Calculated results with some random noise added

approximate HSE06 predicts that the N-on-O substitution and an empty O lattice site side by side in monoclinic HfO2 has a thermodynamic charge transition level (+4/+3) from the valence band of 1.17 eV.